Output of a DFT surrogate (not first-principles results):

## Cl6 Mn1 Zn2 (R-3, No. 148)
ML-r2SCAN + spin-orbit coupling results
spin-splitting coefficient α$_{VB}$: 0.000 eV Å

## Al1 Se4 Sr2 (P-1, No. 2)
ML-r2SCAN + spin-orbit coupling results
spin-splitting coefficient α$_{VB}$: 0.000 eV Å

## Na2BaGa2O2N2 (P42/m)
ML-r2SCAN + spin-orbit coupling results
spin-splitting coefficient α$_{VB}$: 0.000 eV Å

## Cs1 Na2 Rb1 Se4 Zn2 (P1, No. 1)
ML-r2SCAN + spin-orbit coupling results
spin-splitting coefficient α$_{VB}$: 0.111 eV Å

## SrAl2(P2O7)2 (P-1)
ML-r2SCAN + spin-orbit coupling results
spin-splitting coefficient α$_{VB}$: 0.000 eV Å

## Al1 Bi2 Cl7 Sb1 Se4 Y1 (Pm, No. 6)
ML-r2SCAN + spin-orbit coupling results
spin-splitting coefficient α$_{VB}$: 0.264 eV Å

## Cl18 In4 Nb3 Rh3 (C2/m, No. 12)
ML-r2SCAN + spin-orbit coupling results
spin-splitting coefficient α$_{VB}$: 0.000 eV Å

## Bi3 La1 O6 (P1, No. 1)
ML-r2SCAN + spin-orbit coupling results
spin-splitting coefficient α$_{VB}$: 0.158 eV Å

## Ca1 O5 Te1 Zn1 (C2/c, No. 15)
ML-r2SCAN + spin-orbit coupling results
spin-splitting coefficient α$_{VB}$: 0.000 eV Å

## Ba3 Bi2 Pd1 (Pnma, No. 62)
ML-r2SCAN + spin-orbit coupling results
spin-splitting coefficient α$_{VB}$: 0.000 eV Å

## Ba4 Ge5 O22 Si4 (C2/m, No. 12)
ML-r2SCAN + spin-orbit coupling results
spin-splitting coefficient α$_{VB}$: 0.000 eV Å

## C$_{13}$H$_{18}$B$_2$O$_6$ (Pm, No. 6)
ML-r2SCAN + spin-orbit coupling results
spin-splitting coefficient α$_{VB}$: 0.011 eV Å

## As1 Cl6 K1 Tl2 (R-3, No. 148)
ML-r2SCAN + spin-orbit coupling results
spin-splitting coefficient α$_{VB}$: 0.000 eV Å

## Si16H20Ge2O8 (P-1)
ML-r2SCAN + spin-orbit coupling results
spin-splitting coefficient α$_{VB}$: 0.000 eV Å

## Ca4 Cl14 K1 Rb2 Tl3 (P1, No. 1)
ML-r2SCAN + spin-orbit coupling results
spin-splitting coefficient α$_{VB}$: 0.083 eV Å

## ordered BaTe$_{0.5}$Se$_{2.5}$ (Pmmn, No. 59)
ML-r2SCAN + spin-orbit coupling results
spin-splitting coefficient α$_{VB}$: 0.000 eV Å

## Cr2 H12 K3 Na3 (Pmm2, No. 25)
ML-r2SCAN + spin-orbit coupling results
spin-splitting coefficient α$_{VB}$: 0.072 eV Å

## Ba2SeS (P63/mmc)
ML-r2SCAN + spin-orbit coupling results
spin-splitting coefficient α$_{VB}$: 0.000 eV Å

## Br1 H1 N2 Sr4 (R-3m, No. 166)
ML-r2SCAN + spin-orbit coupling results
spin-splitting coefficient α$_{VB}$: 0.000 eV Å

## CsRb8Li3La4Br24 (Fm-3m)
ML-r2SCAN + spin-orbit coupling results
spin-splitting coefficient α$_{VB}$: 0.000 eV Å

## K2 Li1 O1 Rb3 S2 (P-1, No. 2)
ML-r2SCAN + spin-orbit coupling results
spin-splitting coefficient α$_{VB}$: 0.000 eV Å

## Be1 Cs2 Sb2 Zn1 (Ibam, No. 72)
ML-r2SCAN + spin-orbit coupling results
spin-splitting coefficient α$_{VB}$: 0.000 eV Å

## H$_{17}$C$_{17}$N$_4$O (Cmc2$_1$, No. 36)
ML-r2SCAN + spin-orbit coupling results
spin-splitting coefficient α$_{VB}$: 0.029 eV Å

## C$_3$H$_4$BN$_2$Cl$_3$ (P-1, No. 2)
ML-r2SCAN + spin-orbit coupling results
spin-splitting coefficient α$_{VB}$: 0.000 eV Å

## Br1 Ca2 Cu1 O2 (R-3m, No. 166)
ML-r2SCAN + spin-orbit coupling results
spin-splitting coefficient α$_{VB}$: 0.000 eV Å

## Ag2 Mg1 S4 Sn1 (Pc, No. 7)
ML-r2SCAN + spin-orbit coupling results
spin-splitting coefficient α$_{VB}$: 0.083 eV Å

## O6 Sr2 Ti1 Zr1 (Fm-3m, No. 225)
ML-r2SCAN + spin-orbit coupling results
spin-splitting coefficient α$_{VB}$: 0.000 eV Å

## FrRbLiCl3 (Cmcm)
ML-r2SCAN + spin-orbit coupling results
spin-splitting coefficient α$_{VB}$: 0.000 eV Å

## Ga4 O8 Pb1 Zn1 (Imm2, No. 44)
ML-r2SCAN + spin-orbit coupling results
spin-splitting coefficient α$_{VB}$: 0.077 eV Å

## Cs2LiBr3 (Immm)
ML-r2SCAN + spin-orbit coupling results
spin-splitting coefficient α$_{VB}$: 0.000 eV Å

## TaTeI3 (P2/c)
ML-r2SCAN + spin-orbit coupling results
spin-splitting coefficient α$_{VB}$: 0.000 eV Å

## Ag1 I3 Rb2 (Pnma, No. 62)
ML-r2SCAN + spin-orbit coupling results
spin-splitting coefficient α$_{VB}$: 0.000 eV Å